Surrogate-model predictions

Within ML-HSE06, Ca on C's site next to interstitial C in 4H-SiC (P63mc) (remark: shallow levels aren't counted) is found to have a transition level above valence band (+2/+1) of 1.08 eV.
Within ML-HSE06, the 1NN complex of Na occupying one In site with the N interstitial in zinc-blende InP (remark: shallow levels aren't counted) is found to have an energy of the 0/-1 transition above the valence band top of 0.25 eV.
A Be interstitial beside N in place of one O atom in alpha-quartz SiO2 (P3221) was studied in estimated HSE06 (remark: shallow levels aren't counted), where its thermodynamic +2/+1 level above the valence band equals 0.32 eV.
Within ML-HSE06, a N_O substitution beside a B_Ga substitution in β-Ga2O3 (remark: shallow levels aren't counted) is found to have a (+5/+4) level measured from the valence band maximum of 0.88 eV.
Within ML-predicted HSE06, C on As's site next to interstitial Cl in zinc-blende GaAs (F-43m) (remark: shallow levels aren't counted) is found to have a -1/-2 level, VBM-referenced of 1.19 eV.
Substitutional Nb on the Hf sublattice next to a Li atom at an interstitial site in monoclinic HfO2 (P21/c) was studied in ML-estimated HSE06 (remark: shallow levels aren't counted), where its location of ε(0/-1) above the valence band edge equals 5.6 eV.
Within estimated HSE06, a nearest-neighbor pair of Zn at a Ge site and a Zn atom occupying a Ge site in diamond-cubic Ge (Fd-3m) (remark: shallow levels aren't counted) is found to have a thermodynamic -2/-3 level above the valence band of 0.49 eV.
A single Sb vacancy paired with O occupying one Sb site at nearest-neighbour distance in cubic GaSb was studied in ML-HSE06 (remark: shallow levels aren't counted), where its +2/0 thermodynamic level (from VBM) equals 0.12 eV.
Phosphorus in place of one tin atom paired with a F_i interstitial in rutile SnO2 was studied in estimated HSE06 (remark: shallow levels aren't counted), where its location of ε(+1/0) above the valence band edge equals 0.95 eV.
A complex of As in place of one Ge atom and an extra, interstitial Mn atom in argutite (GeO2) was studied in estimated HSE06 (remark: shallow levels aren't counted), where its +2/+1 level, VBM-referenced equals 2.55 eV.
Within ML-estimated HSE06, the C_Zr-V_O complex in m-ZrO2 (remark: shallow levels aren't counted) is found to have a +2/0 level, VBM-referenced of 3.67 eV.
Be on Hf's site next to Ge on Hf's site in zircon-type HfSiO4 was studied in ML-predicted HSE06 (remark: shallow levels aren't counted), where its transition level above valence band (+1/0) equals 0.58 eV.